Sc2FeIr9 in P4/mmm was studied in ML-DFT-r2SCAN, where its plasma frequency ωp equals 4.15 eV. amorphous W62Hf38 oxide was studied in ML-r²SCAN with HSE06's shift (remark: a learned potential made the glass; this method failed a lab check), where its predicted Tauc band gap equals 4.16 eV. the AuAl2(111)/1L-GeS junction was studied in ML-r²SCAN+rVV10 with HSE06 band edges (remark: this method failed a lab check), where its ΦBn equals 0.96 eV. Within ML-r²SCAN+rVV10, amorphous lead-tellurium-sulfur (31 at.% Pb, 50 at.% Te and 19 at.% S) (remark: a learned potential made the glass) is found to have an energy of formation of -0.18 eV per atom.